Machine-learning estimates, not calculations

We ran estimated HSE06 on a complex of Bi in place of one Ge atom and an extra, interstitial Li atom in zinc-blende SiGe (F-43m) (an ordered alloy) and found that its binding energy (Fermi level at the conduction band's bottom) is 0.16 eV.